# Estimates from a network trained on simulations for possibly hypothetical materials (not first-principles results)

We ran ML-DFT (r2SCAN) on Y2Rh5B4 (yttrium rhodium boride) (No. 69) and found that its solar energy absorption of an opaque layer is 46 %. When intermetallic Nb2Co2In (No. 127) is calculated with ML-DFT (r2SCAN), the solar energy absorption of an opaque layer is 42 %. We ran ML-DFT (r2SCAN) on Ru4N (Pm-3m) and found that its solar energy absorption of an opaque layer is 25 %. We ran ML-DFT (r2SCAN) on intermetallic Mn2CrGa (No. 63) and found that its solar energy absorption of an opaque layer is 48 %. We ran ML-DFT (r2SCAN) on CeSn3BIr8 (No. 123) and found that its solar energy absorption of an opaque layer is 43 %. We ran ML-DFT (r2SCAN) on Ti2WSi2 (P4/mbm) and found that its solar energy absorption of an opaque layer is 44 %. When CaSnAs2 (calcium tin arsenide) (No. 129) is calculated with ML-DFT (r2SCAN), the solar energy absorption of an opaque layer is 53 %. We ran ML-DFT (r2SCAN) on CaB2C2 (P4/mbm) and found that its solar energy absorption of an opaque layer is 66 %. When ScHf4Zn5 (P4/mmm) is calculated with ML-DFT (r2SCAN), the solar energy absorption of an opaque layer is 45 %. When SrScTi3Be4C (No. 5) is calculated with ML-DFT (r2SCAN), the solar energy absorption of an opaque layer is 47 %. When Mn2Al9SnRu12Pt24 (I4/mmm) is calculated with ML-DFT (r2SCAN), the solar energy absorption of an opaque layer is 35 %. When intermetallic Ti5Zn (No. 123) is calculated with ML-DFT (r2SCAN), the solar energy absorption of an opaque layer is 42 %. We ran ML-DFT (r2SCAN) on SrCo4P2 (strontium cobalt phosphide) (No. 136) and found that its solar energy absorption of an opaque layer is 42 %. When intermetallic MoPd6Pt2 (No. 12) is calculated with ML-DFT (r2SCAN), the solar energy absorption of an opaque layer is 26 %. When intermetallic Ba2PtIn3Zn4 (No. 115) is calculated with ML-DFT (r2SCAN), the solar energy absorption of an opaque layer is 37 %. We ran ML-DFT (r2SCAN) on intermetallic Zr6Ir2Sn (No. 71) and found that its solar energy absorption of an opaque layer is 42 %. We ran ML-DFT (r2SCAN) on intermetallic Zn2PdIn8 (No. 123) and found that its solar energy absorption of an opaque layer is 13 %. When intermetallic ThMg8Au6 (No. 148) is calculated with ML-DFT (r2SCAN), the solar energy absorption of an opaque layer is 36 %. When Ba2ScZrS6 (P-6) is calculated with ML-r²SCAN+rVV10, the solar energy absorption of an opaque layer is 76 %. We ran ML-DFT (r2SCAN) on MgSrB12 (magnesium strontium boride) (No. 225) and found that its solar energy absorption of an opaque layer is 72 %. We ran ML-DFT (r2SCAN) on Ru3Se4 (I4/mmm) and found that its solar energy absorption of an opaque layer is 51 %. We ran ML-DFT (r2SCAN) on Zr3Ti6FeAuC2 (No. 164) and found that its solar energy absorption of an opaque layer is 43 %. We ran ML-DFT (r2SCAN) on Sr2In12CuAg5Mo2 (No. 63) and found that its solar energy absorption of an opaque layer is 36 %. When Y3Cu2O4 (yttrium copper oxide) (No. 12) is calculated with ML-DFT (r2SCAN), the solar energy absorption of an opaque layer is 64 %. We ran ML-DFT (r2SCAN) on CaY3Zn4Si4 (calcium yttrium zinc silicide) (No. 10) and found that its solar energy absorption of an opaque layer is 52 %. We ran ML-r²SCAN+rVV10 on AsIr3 (No. 166) and found that its solar energy absorption of an opaque layer is 36 %. When intermetallic BaRh3Ga2 (No. 65) is calculated with ML-DFT (r2SCAN), the solar energy absorption of an opaque layer is 43 %. We ran ML-DFT (r2SCAN) on GaPt5Ag2 (I4/mmm) and found that its solar energy absorption of an opaque layer is 33 %. We ran ML-DFT (r2SCAN) on HfMn2Si2 (hafnium manganese silicide) (No. 139) and found that its solar energy absorption of an opaque layer is 45 %. When Hf2VB2 (hafnium vanadium boride) (No. 15) is calculated with ML-DFT (r2SCAN), the solar energy absorption of an opaque layer is 47 %. When Ca3BiRh2O6 (calcium bismuth rhodium oxide) (No. 8) is calculated with ML-DFT (r2SCAN), the solar energy absorption of an opaque layer is 69 %. We ran ML-DFT (r2SCAN) on Pd3Sn2As2 (palladium tin arsenide) (No. 166) and found that its solar energy absorption of an opaque layer is 37 %.